Machine-learning estimates, not calculations

| Crystal | Symmetry | Case | Functional | Remark | Result |
|---|---|---|---|---|---|
| Si2N2O | Cmc21 | La at a site normally held by Si and Be occupying one Si site side by side | ML-estimated HSE06 | shallow levels aren't counted | thermodynamic charge transition level (+1/0) from the valence band 0.79 eV |
| alpha-Al2O3 | R-3c | substitutional Hf on the Al site immediately neighbouring one Li atom in place of a host Al atom | estimated HSE06 | - | binding energy for Hf_Al(+1) + Li_Al(+1) → Hf_Al–Li_Al(+2) 0.08 eV |
| β-Ga2O3 | C2/m | V_O-Li_i pair | ML-HSE06 | - | complex binding energy for total charge +1 0.17 eV |
| α-quartz SiO2 | - | 1NN complex of the As_O substitutional defect with substitutional B on the Si site | estimated HSE06 | shallow levels aren't counted | 0/-1 thermodynamic level (from VBM) 4.65 eV |
| rutile TiO2 | - | N on O's site next to Si on Ti's site | surrogate HSE06 | - | binding energy of the +5 complex 0.98 eV |
| monoclinic ZrO2 | - | 1NN complex of C on the O sublattice with As on the Zr sublattice | ML-predicted HSE06 | - | binding energy associated with As_Zr(+1) + C_O(+4) → As_Zr–C_O(+5) 1.86 eV |
| HfO2 | Pca21 | Te replacing an O atom beside a Re atom occupying a Hf site | surrogate HSE06 | shallow levels aren't counted | ε(+1/0) above the valence band maximum 3.8 eV |
| SiC | F-43m | oxygen migration by the vacancy mechanism, 3C, on C's site, paired with a vacancy of C, charge +1 | ML-r2SCAN | - | energy barrier for diffusion (excluding formation) 4.5 eV |
| ZnTe | F-43m | As on Te's site next to Nb on Zn's site | ML-HSE06 | - | binding energy (positive if they attract) (between neutral defects) 1.85 eV |
| rutile SnO2 | P42/mnm | hafnium on the tin site paired with a silicon atom occupying a tin site | ML-HSE06 | - | fixed-charge binding energy (q = 0) 0.16 eV |
| β-Si3N4 | - | Li on Si's site next to interstitial Li | surrogate HSE06 | shallow levels aren't counted | location of ε(+1/0) above the valence band edge 0.22 eV |
| zinc-blende InP | - | As atom occupying an In site paired with a F interstitial | ML-estimated HSE06 | shallow levels aren't counted | position of the +1/0 level above the VBM 1.02 eV |
| zinc-blende SiGe | F-43m | vacancy of Ge next to interstitial vanadium (V, which isn't a vacancy), an ordered alloy | ML-DFT-HSE06 | shallow levels aren't counted | trap level Et − Ev (0/-) 0.35 eV |
| zinc-blende ZnSe | - | Ti on Zn's site next to a vacancy of Zn | surrogate HSE06 | shallow levels aren't counted | ε(-1/-2) − E_V 2.4 eV |
| silicon | - | In-on-Si substitution as a nearest neighbour of an extra N atom between lattice sites | ML-predicted HSE06 | - | neutral-state association energy 1.45 eV |
| HfZrO4 | Pc | Ca occupying one Hf site with Ta occupying one Hf site as its nearest neighbour, an ordered alloy | ML-HSE06 | - | binding energy of the complex formed via Ca_Hf(-2) + Ta_Hf(-3) → Ca_Hf–Ta_Hf(-5) -0.67 eV |